A fitted model's guesses for real and hypothetical materials (not calculations).

With ML-r2SCAN and HSE06, we obtain for NiZnAs2O7 (space group C2) an electronic contribution to the dielectric constant of 3.40.
With ML-DFT-r2SCAN, we obtain for crystalline Mo3Pd/a-HfSiO4 (remark: a learned potential made the glass) an unrelaxed W_ad of 1.58 J m-2.